Learned estimates of DFT results for possibly hypothetical materials (not calculations).

ML-r²SCAN+rVV10 with HSE06 band edges run on tetragonal PdS (001) on top of cubic InP (110) finished: hole barrier from PdS into InP = -0.12 eV
ML-r²SCAN+rVV10 with HSE06 band edges run on Sb2Te3 monolayer/Zn (10-10) interface (remark: this method failed a lab check) finished: n-type Schottky barrier height = -0.15 eV